These calculated values have been blurred a little, so none is exact

At the approximate HSE06 level, Ni_int in charge state +2 in LiTaO3 [R3c] (rhombohedral, unpaired electrons: 2) shows a hopping barrier for long-range diffusion (within the (0 0 1) plane) of 2.18 eV. According to approximate r2SCAN, Ge interstitial with charge +2 in Y3Al5O12 [Ia-3d] (garnet) has a migration enthalpy (along [1 1 -1]) of 0.95 eV. At the approximate HSE06 level, Be at a site normally held by B directly beside Mg on the B sublattice in cubic BN shows an equilibrium binding energy at the valence band's top of 1.09 eV. According to approximate HSE06, B on Si's site next to interstitial F in α-quartz SiO2 (remark: B_Si–F_i(0) can rearrange into a lower defect; B_Si–F_i can rearrange into a lower defect; F_i can rearrange into a lower defect) has a stabilization energy of the pair in B_Si(0) + F_i(0) → B_Si–F_i(0) of 2.25 eV. At the approximate HSE06 level, a complex of the C-on-Ge substitution and interstitial O at nearest-neighbour separation in diamond-cubic Ge shows a neutral binding energy of 0.74 eV. According to approximate HSE06, a vacancy of O next to a vacancy of O in baddeleyite-type HfO2 has a 0/-1 charge-state transition energy above the VBM of 5.26 eV. At the approximate HSE06 level, F on the O sublattice and one Y atom in place of a host La atom side by side in hexagonal La2O3 (remark: a level of F_O(0) may be missing) shows a binding energy for all-neutral constituents of -0.22 eV. At the approximate HSE06 level, Al on Zn's site next to a vacancy of Ga in crystalline InGaZnO4, with Ga and Zn ordered in rows (remark: the host may rearrange around Al_Zn–v_Ga(+1); Al_Zn–v_Ga can rearrange into a lower defect; the host may rearrange around v_Ga(0); v_Ga can rearrange into a lower defect) shows a binding energy (attraction positive) for Al_Zn(+1) + v_Ga(0) → Al_Zn–v_Ga(+1) of 0.98 eV. According to approximate r2SCAN, interstitial Br atoms carrying total charge +1 in rutile GeO2 has a long-range migration barrier (along [0 0 1]) of 0.47 eV. At the approximate HSE06 level, a La_Al substitution beside chlorine in place of one oxygen atom in α-Al2O3 shows a binding energy with the Fermi level at the valence band's top of 0.16 eV. According to approximate r2SCAN, interstitial K [+1] in zinc-blende GaAs has a kinetic barrier to long-range diffusion (in all three dimensions) of 1.36 eV. According to approximate HSE06, a Ga atom occupying a Si site next to Te substituting for Si in diamond cubic Si has a binding energy (positive if they attract) (between neutral defects) of 1.7 eV.